compound & functional & unrelaxed work of separation [J/m²] \\
\hline
Fe(110)/HfS2 monolayer contact & ML-r2SCAN+rVV10 & 1.65 \\
monolayer BiOBr on NbC(100) & ML-r2SCAN+rVV10 & 0.45 \\